Surrogate-model predictions

Task: estimate the surrogate HSE06 result for the Re interstitial with charge +1 in AlN (P63mc) (wurtzite).
Answer: migration barrier 2.35 eV

Task: estimate the ML-HSE06 result for Sb atom at an interstitial site in the +1 charge state in ZnTe (F-43m) (zinc-blende).
Answer: long-range migration barrier 0.62 eV